Neural-network predictions for real and hypothetical materials (not first-principles results):

Calculations on amorphous Se₆₃S₂₉Sn₈ with ML-r2SCAN+rVV10 (remark: a learned potential made the glass) yield a density of 3.75 g/cm³. With ML-r2SCAN+rVV10, we obtain for amorphous SiO₂-GeO₂-SrO (35 mol% GeO₂ and 22 mol% SrO, balance SiO₂) (remark: a learned potential made the glass) a density of 3.46 g/cm³. With ML-r2SCAN+rVV10, we obtain for amorphous Ta₂O₅-ZrO₂-TeO₂ (24 mol% ZrO₂ and 16 mol% TeO₂, balance Ta₂O₅) (remark: a learned potential made the glass) a density of 7.09 g/cm³. Calculations on amorphous Al₂O₃-BaO-K₂O (37.4 mol% BaO and 14.6 mol% K₂O, balance Al₂O₃) with ML-r2SCAN+rVV10 (remark: a learned potential made the glass) yield a density of 3.52 g/cm³.